ML estimates for possibly hypothetical materials (not first-principles results):

ML-r²SCAN+rVV10 run on Cu(100) [Fm-3m]/PdHg(110) [P4/mmm] interface finished: contact potential = 0.09 eV
ML-r²SCAN+rVV10 run on HfRu(100) [Pm-3m]/TaAs(001) [I4_1md] interface, fit 2 finished: contact potential = -0.16 eV
ML-r²SCAN+rVV10 run on PtSn2(110) [Fm-3m]/TiSi(001) [Pnma] interface finished: contact potential = 0.50 eV
ML-r²SCAN+rVV10 run on Fm-3m Pt(111) on P4/mmm TiAlN2(001) [rock salt (100)] finished: contact potential = 3.53 eV
ML-r²SCAN+rVV10 run on Al(100) [Fm-3m]/NiSb(10-11) [P6_3/mmc] interface finished: contact potential = -0.17 eV
ML-r²SCAN+rVV10 run on P63/mmc Ho(0001) on Pm-3n Nb3Sn(110) finished: contact potential = -0.48 eV
ML-r²SCAN+rVV10 run on Fd-3m TiW(100) [bcc (100)] on I4/mcm CuAl2(110) finished: contact potential = -0.68 eV
ML-r²SCAN+rVV10 run on Ti2AlC(0001) [P6_3/mmc]/NiAl(110) [Pm-3m] interface finished: contact potential = -0.11 eV
ML-r²SCAN+rVV10 run on Cmcm FeAl6(001) on P213 CoSi(110) finished: contact potential = -0.72 eV
ML-r²SCAN+rVV10 run on P4/mbm Hf3Si2(100) on Pnma NiSi(001), fit 3 finished: contact potential = -1.21 eV
ML-r²SCAN+rVV10 run on Cmc21 WP2(010) on P63/mmc Os(10-11) finished: contact potential = -0.36 eV
ML-r²SCAN+rVV10 run on Pm-3m CoGa(110) on Fm-3m LaSe(100) finished: contact potential = 2.69 eV
ML-r²SCAN+rVV10 run on TaC(100) [Fm-3m]/Ta2Ni(110) [I4/mcm] interface finished: contact potential = -0.32 eV
ML-r²SCAN+rVV10 run on WC(10-10) [P-6m2]/YH2(110) [Fm-3m] interface, fit 3 finished: contact potential = 3.53 eV
ML-r²SCAN+rVV10 run on W(111) [Im-3m]/Mo2N(001) [I4_1/amd] interface finished: contact potential = 0.59 eV
ML-r²SCAN+rVV10 run on P6/mmm TaB2(0001) on Fm-3m TiN(100) finished: contact potential = 2.20 eV